Surrogate-model predictions

monoclinic ZrO2 [P21/c], 1NN complex of a single O interstitial with interstitial C; estimated HSE06 (remark: shallow levels aren't counted); transition level above valence band (+2/0) 3.27 eV
4H-SiC, first-neighbour pair formed by substitutional Sc on the C site and the O-on-C substitution; ML-HSE06; Fermi-level-dependent binding energy at the conduction band's bottom 1.46 eV
germanium, Te_Ge-F_i complex; ML-predicted HSE06; neutral-state association energy 1.54 eV
silicon, Ta on the Si site paired with a Si vacancy in the 0 charge state; surrogate HSE06; migration barrier 2.28 eV
monoclinic HfO2, Be_Hf-Mg_Hf pair; estimated HSE06; stabilization energy of the pair in Be_Hf(0) + Mg_Hf(-2) → Be_Hf–Mg_Hf(-2) 1.07 eV
quartz (SiO2) [P3221], one As atom in place of a host O atom adjacent to one Ga atom in place of a host Si atom; ML-predicted HSE06 (remark: shallow levels aren't counted); thermodynamic +4/+2 level above the valence band 0.73 eV
α-Al2O3, complex of nitrogen at an oxygen site and a cobalt interstitial; ML-HSE06 (remark: shallow levels aren't counted); thermodynamic -1/-2 level above the valence band 7.53 eV
c-In2O3, F_i interstitial next to an O_i interstitial; ML-estimated HSE06; fixed-charge binding energy (q = +1) 0.77 eV
zinc-blende GaAs, W_Ga-O_i pair; surrogate HSE06; pair binding energy (W_Ga(+3) + O_i(0) → W_Ga–O_i(+3)) 0.1 eV
β-Si3N4, Nb substituting for Si paired with a Li_i interstitial; surrogate HSE06; binding energy (attraction positive) for Nb_Si(0) + Li_i(+1) → Nb_Si–Li_i(+1) 0.38 eV
Sc2O3, +2 state of vacancy-assisted S on O sites (with V_O), bixbyite; estimated r2SCAN; hopping barrier for long-range diffusion 1.83 eV
HfSiO4 [I41/amd], Ru interstitial in the 0 charge state, zircon-type; ML-r2SCAN; diffusion barrier 0.99 eV